# Surrogate-model predictions for possibly hypothetical materials

At the ML-HSE06 with spin–orbit coupling level, the junction between InGaAs (In fraction 0.5) and AlGaSb (Al fraction 0.3125), (001) orientation, at the in-plane lattice constant of InP (remark: this method failed a lab check) shows a valence band discontinuity ΔEv (positive if higher in In0.5Ga0.5As) of -0.71 eV.
At the ML-HSE06 with spin–orbit coupling level, the junction between CdSeTe (Te fraction 0.9375) and HgCdTe (Hg fraction 0.5), (110) orientation, at the in-plane lattice constant of InSb (remark: this method failed a lab check) shows a valence band discontinuity ΔEv (positive if higher in CdSe0.0625Te0.9375) of -0.28 eV.
According to ML-HSE06 with spin–orbit coupling, Hg0.1875Zn0.8125Se/Si0.09375Ge0.90625 on GaAs(001) (remark: this method failed a lab check) has a valence band discontinuity ΔEv (positive if higher in Hg0.1875Zn0.8125Se) of -1.09 eV.
At the ML-HSE06 with spin–orbit coupling level, the junction between SiGe (Ge fraction 0.90625) and Si0.375Ge0.5Sn0.125, (001) orientation, at the in-plane lattice constant of Si0.75Ge0.25 (remark: this method failed a lab check) shows a valence band discontinuity ΔEv (positive if higher in Si0.09375Ge0.90625) of 0.00 eV.
At the ML-HSE06 with spin–orbit coupling level, the junction between AlGaAs (Al fraction 0.125) and Al0.3125Ga0.6875As0.75Sb0.25, (001) orientation, at the in-plane lattice constant of AlAs0.6Sb0.4 (remark: this method failed a lab check) shows a valence band discontinuity ΔEv (positive if higher in Al0.125Ga0.875As) of -0.05 eV.
According to ML-HSE06 with spin–orbit coupling, GaAs0.125P0.875/Al0.6875Ga0.3125P on GaAs(001) (remark: this method failed a lab check) has a valence band discontinuity ΔEv (positive if higher in GaAs0.125P0.875) of 0.47 eV.
At the ML-HSE06 with spin–orbit coupling level, the junction between Hg0.5Mg0.5S0.5Te0.5 and In0.75Ga0.25As0.4375Sb0.5625, (001) orientation, at the in-plane lattice constant of InP0.5Sb0.5 (remark: this method failed a lab check) shows a valence band discontinuity ΔEv (positive if higher in Hg0.5Mg0.5S0.5Te0.5) of -0.83 eV.
According to ML-HSE06 with spin–orbit coupling, the junction between GaSb and In0.6875Al0.125Ga0.1875As0.1875P0.8125, (001) orientation, at the in-plane lattice constant of InAs (remark: this method failed a lab check) has a valence band discontinuity ΔEv (positive if higher in GaSb) of 0.74 eV.
According to ML-HSE06 with spin–orbit coupling, the junction between SiGe (Ge fraction 0.90625) and In0.6875Ga0.3125As0.4375P0.5625, (001) orientation, at the in-plane lattice constant of In0.4375Ga0.5625P (remark: this method failed a lab check) has a valence band discontinuity ΔEv (positive if higher in Si0.09375Ge0.90625) of 0.56 eV.
At the ML-HSE06 with spin–orbit coupling level, the junction between GeSn (Sn fraction 0.03125) and GaAsP (P fraction 0.3125), (001) orientation, at the in-plane lattice constant of Si0.25Ge0.75 (remark: this method failed a lab check) shows a valence band discontinuity ΔEv (positive if higher in Ge0.96875Sn0.03125) of 0.78 eV.
At the ML-HSE06 with spin–orbit coupling level, the junction between InPSb (Sb fraction 0.125) and InAlAs (In fraction 0.8125), (001) orientation, at the in-plane lattice constant of InP (remark: this method failed a lab check) shows a valence band discontinuity ΔEv (positive if higher in InP0.875Sb0.125) of -0.07 eV.
According to ML-HSE06 with spin–orbit coupling, the junction between InGaP (In fraction 0.5625) and In0.1875Al0.1875Ga0.625As, (001) orientation, at the in-plane lattice constant of InP (remark: this method failed a lab check) has a valence band discontinuity ΔEv (positive if higher in In0.5625Ga0.4375P) of -0.28 eV.
According to ML-HSE06 with spin–orbit coupling, the junction between InAsP (P fraction 0.625) and InGaAs (In fraction 0.125), (001) orientation, at the in-plane lattice constant of In0.75Al0.25As (remark: this method failed a lab check) has a valence band discontinuity ΔEv (positive if higher in InAs0.375P0.625) of -0.43 eV.
At the ML-HSE06 with spin–orbit coupling level, CdS/In0.5Al0.5As on GaSb(001) (remark: this method failed a lab check) shows a valence band discontinuity ΔEv (positive if higher in CdS) of -1.09 eV.
According to ML-HSE06 with spin–orbit coupling, the junction between InGaAs (In fraction 0.4375) and InP, (001) orientation, at the in-plane lattice constant of GaAs0.5Sb0.5 (remark: this method failed a lab check) has a valence band discontinuity ΔEv (positive if higher in In0.4375Ga0.5625As) of 0.44 eV.
According to ML-HSE06 with spin–orbit coupling, the junction between In0.375Ga0.625As0.75P0.25 and In0.5Al0.4375Ga0.0625As0.875Sb0.125, (001) orientation, at the in-plane lattice constant of AlAs0.55Sb0.45 (remark: this method failed a lab check) has a valence band discontinuity ΔEv (positive if higher in In0.375Ga0.625As0.75P0.25) of 0.05 eV.
At the ML-HSE06 with spin–orbit coupling level, Ge/InAs0.1875P0.75Sb0.0625 on In0.375Al0.625As(001) (remark: this method failed a lab check) shows a valence band discontinuity ΔEv (positive if higher in Ge) of 0.67 eV.
According to ML-HSE06 with spin–orbit coupling, the junction between SiGe (Ge fraction 0.875) and SiGe (Ge fraction 0.84375), (110) orientation, at the in-plane lattice constant of GaAs (remark: this method failed a lab check) has a valence band discontinuity ΔEv (positive if higher in Si0.125Ge0.875) of 0.02 eV.
According to ML-HSE06 with spin–orbit coupling, the junction between AlGaN (Al fraction 0.1875) and In0.3125Al0.4375Ga0.25N, (0001) orientation, at the in-plane lattice constant of AlN (remark: this method failed a lab check) has a valence band discontinuity ΔEv (positive if higher in Al0.1875Ga0.8125N) of -0.32 eV.
According to ML-HSE06 with spin–orbit coupling, the junction between In0.3125Ga0.6875As0.75Sb0.25 and SiGe (Ge fraction 0.53125), (110) orientation, at the in-plane lattice constant of Si0.21875Ge0.78125 (remark: this method failed a lab check) has a valence band discontinuity ΔEv (positive if higher in In0.3125Ga0.6875As0.75Sb0.25) of 0.39 eV.
At the ML-HSE06 with spin–orbit coupling level, the junction between Ge and In0.1875Al0.75Ga0.0625As, (001) orientation, at the in-plane lattice constant of Si0.25Ge0.75 (remark: this method failed a lab check) shows a valence band discontinuity ΔEv (positive if higher in Ge) of 0.95 eV.
According to ML-HSE06 with spin–orbit coupling, the junction between GaAsP (P fraction 0.875) and ZnSeTe (Te fraction 0.25), (001) orientation, at the in-plane lattice constant of AlAs0.6875P0.3125 (remark: this method failed a lab check) has a valence band discontinuity ΔEv (positive if higher in GaAs0.125P0.875) of 0.10 eV.
At the ML-HSE06 with spin–orbit coupling level, the junction between MgZnO (Mg fraction 0.1875) and Mg0.125Cd0.125Zn0.75O, (0001) orientation, at the in-plane lattice constant of Mg0.25Zn0.75O (remark: this method failed a lab check) shows a valence band discontinuity ΔEv (positive if higher in Mg0.1875Zn0.8125O) of -0.09 eV.
At the ML-HSE06 with spin–orbit coupling level, the junction between GaAs and MgSe, (110) orientation, at the in-plane lattice constant of GaAs (remark: this method failed a lab check) shows a valence band discontinuity ΔEv (positive if higher in GaAs) of 1.79 eV.